Within ML-HSE06, barium zinc fluoride (Cmc21) is found to have an estimated band gap of 7.06 eV.
Ni4Ga2Mg3Na3As5 (Amm2) was studied in ML-HSE06, where its estimated band gap equals 0.00 eV.
B4O (Cm) was studied in ML-evGW0, where its estimated band gap equals 3.78 eV.
Within ML-HSE06, TaLiN2 (Pmm2) is found to have an estimated band gap of 1.85 eV.
BaBeZnP2 (P3m1) was studied in ML-HSE06, where its estimated band gap equals 0.87 eV.
Within ML-HSE06, Ni12CrGe3 (P4/mmm) is found to have an estimated band gap of 0.00 eV.
Within ML-HSE06, BiSnScSr2 (Pmmn) is found to have an estimated band gap of 0.25 eV.
Ru2LiO4 (Imm2) was studied in ML-HSE06, where its estimated band gap equals 0.15 eV.
Within ML-HSE06, Sc3P2 (Pnma) is found to have an estimated band gap of 0.00 eV.
scandium orthotantalate (I41/amd) was studied in ML-evGW0, where its estimated band gap equals 6.16 eV.
Within ML-HSE06, BiSrO3 (P42/n) is found to have an estimated band gap of 1.10 eV.
Within ML-PBE0, PbSn3TiZr3O16 (Cm) is found to have an estimated band gap of 4.06 eV.